A dilute W solute in fcc Al was studied in ML-DFT (r2SCAN), where its enthalpy of solution from the pure element equals -0.1 eV. hexagonal CdSe(11-20) covered by TiO2(100) [P42/mnm], lattice match 2 was studied in ML-r2SCAN+rVV10 with HSE06 band edges, where its VBO (TiO2 relative to CdSe) equals -2.0 eV. Within ML-DFT (r2SCAN), the Ge(110)–Y3Au2 interface is found to have an interface energy per unit area of -1.1 J m-2. β-Al1.5Ga0.5O3/β-Al0.75In0.25GaO3 on β-Al0.5Ga1.5O3(001) was studied in an ML model of a dielectric-dependent hybrid + spin-orbit coupling (remark: this method failed a lab check), where its VBO (β-Al1.5Ga0.5O3 relative to β-Al0.75In0.25GaO3) equals -0.3 eV. Within ML-r2SCAN+rVV10, TlSi6 in P-3m1, #164 is found to have a bulk modulus B0 of 60 GPa. Within ML-DFT (r2SCAN), a neutral V(Ni) center in Ni2W(CO)8 in I4/mcm, #140 (under nickel-rich conditions) is found to have an E_f of 3.3 eV. Within ML-DFT (r2SCAN), Nb3Ir on O-terminated diamond(110) is found to have an interface energy per unit area of -2.0 J m-2. The (021) surface of Bi2TeS5 in Pbam was studied in ML-RPBE, where its RPBE adsorption energy of OOH equals 4.1 eV. Within ML-DFT (r2SCAN), the Si(110)–Mo2N interface, with interfacial Sb is found to have an interface energy per unit area of 1.0 J m-2. Within ML-DFT (r2SCAN), Ba2Sr2NiCu4Ga in P21/m, #11 is found to have a predicted bandgap of 0.0 eV. CuZn(110)/ML SnS2 was studied in ML-r2SCAN+rVV10, where its work of separation without relaxation equals 4.7 J m-2. Within ML-DFT (r2SCAN), a neutral V(Mn) center in PtMnAl2S4 in I-42m, #121 (under manganese-rich conditions) is found to have an E_f of 2.3 eV.